Surrogate-model predictions

According to ML-r2SCAN, Ga atom at an interstitial site in the +1 charge state in zinc-blende ZnTe has an energy barrier for diffusion (excluding formation) of 0.98 eV.